Properties predicted by machine learning for materials that may not exist.

ML-r²SCAN run on LaPdCuIr2 (P4/nmm) finished: bare conduction-electron plasma energy E_p = 3.65 eV
ML-r²SCAN run on InCs5Se (P4/mmm, tetragonal) finished: bare conduction-electron plasma energy E_p = 1.53 eV
ML-r²SCAN run on Mg3Pd2Pt (P-3m1) finished: bare conduction-electron plasma energy E_p = 6.62 eV
ML-r²SCAN run on In2CuMg (Cmcm, orthorhombic) finished: bare conduction-electron plasma energy E_p = 6.25 eV
ML-r²SCAN run on Ga8Sn4Y (I4/mmm, tetragonal) finished: bare conduction-electron plasma energy E_p = 5.87 eV
ML-r²SCAN run on ZrAuIn (P63/mmc) finished: bare conduction-electron plasma energy E_p = 4.15 eV
ML-r²SCAN run on Hf3Ir3GaSi2 (P-62m) finished: bare conduction-electron plasma energy E_p = 3.65 eV
ML-r²SCAN run on YScSe (Pnma) finished: bare conduction-electron plasma energy E_p = 1.72 eV
ML-r²SCAN run on Bi2Ti8S (C2/m, monoclinic) finished: bare conduction-electron plasma energy E_p = 1.65 eV
ML-r²SCAN run on Y2Zn5Sn (Cmcm) finished: bare conduction-electron plasma energy E_p = 3.26 eV
ML-r²SCAN run on La2Al4PdAu (Amm2) finished: bare conduction-electron plasma energy E_p = 3.27 eV
ML-r²SCAN run on PtMg2Si2 (P4/mbm, tetragonal) finished: bare conduction-electron plasma energy E_p = 3.88 eV
ML-r²SCAN run on AlCuPt3 (Cmcm, orthorhombic) finished: bare conduction-electron plasma energy E_p = 5.92 eV
ML-r²SCAN run on Ba2Ti3AlGe4 (P-4m2) finished: bare conduction-electron plasma energy E_p = 1.96 eV
ML-r²SCAN run on Ag5Ta6 (Immm, orthorhombic) finished: bare conduction-electron plasma energy E_p = 4.18 eV
ML-r²SCAN run on GaPt4Y2Ge3 (P-4m2, tetragonal) finished: bare conduction-electron plasma energy E_p = 4.75 eV
ML-r²SCAN run on BiIr4W2 (P42/mnm) finished: bare conduction-electron plasma energy E_p = 3.38 eV
ML-r²SCAN run on TaCa2La (Cmcm, orthorhombic) finished: bare conduction-electron plasma energy E_p = 2.26 eV
ML-r²SCAN+rVV10 run on Y4TiSb5 (I4/mmm) finished: bare conduction-electron plasma energy E_p = 2.37 eV
ML-r²SCAN run on SnNi5Au6 (Cm, monoclinic) finished: bare conduction-electron plasma energy E_p = 4.36 eV
ML-r²SCAN run on Y2N (P-1, triclinic) finished: bare conduction-electron plasma energy E_p = 2.07 eV
ML-r²SCAN run on Ga2In2NiSr (Pmma, orthorhombic) finished: bare conduction-electron plasma energy E_p = 3.76 eV
ML-r²SCAN run on AcSc4Cu8Pd2Pt4 (R3m) finished: bare conduction-electron plasma energy E_p = 3.36 eV
ML-r²SCAN run on Mg6Mn2ZnIn3Pd2 (R3m) finished: bare conduction-electron plasma energy E_p = 3.93 eV
ML-r²SCAN run on Nb2MoTcB6 (Amm2) finished: bare conduction-electron plasma energy E_p = 4.96 eV
ML-r²SCAN+rVV10 run on La10Ge3Se7 (C2/m, monoclinic) finished: bare conduction-electron plasma energy E_p = 3.38 eV
ML-r²SCAN run on Hg2KF8 (P-1, triclinic) finished: bare conduction-electron plasma energy E_p = 1.46 eV
ML-r²SCAN run on Y2PtZn4Si3 (P-4m2) finished: bare conduction-electron plasma energy E_p = 3.89 eV
ML-r²SCAN run on GaFe5Mg6 (P2/m, monoclinic) finished: bare conduction-electron plasma energy E_p = 3.42 eV
ML-r²SCAN run on Pt5Sr2Si4 (C2/m, monoclinic) finished: bare conduction-electron plasma energy E_p = 3.39 eV
ML-r²SCAN run on CuPd9Sb2 (P4/mmm, tetragonal) finished: bare conduction-electron plasma energy E_p = 2.65 eV
ML-r²SCAN run on Al3Sr2 (Fdd2, orthorhombic) finished: bare conduction-electron plasma energy E_p = 2.58 eV